1. 2L-Pb₃Sb₂Te₆: ML-r2SCAN+rVV10 (remark: this method failed a lab check) W_sep 0.328 J/m2
2. Sn (tin) (space group Fd3̄m, cubic), Al at infinite dilution: ML-DFT (r2SCAN) solution energy E_sol (elemental solute reference) 0.39 eV
3. glassy zirconium magnesium oxynitride (Zr₀.₈₅Mg₀.₁₅O₀.₉₆₄N₀.₅₉₁): ML-r2SCAN+rVV10 (remark: a learned potential made the glass) Young's modulus of elasticity 146 GPa
4. K3TiO3(NH2) (space group P-1), (01-1) surface, from the bulk band edges: ML-DFT (r2SCAN) IP 3.89 eV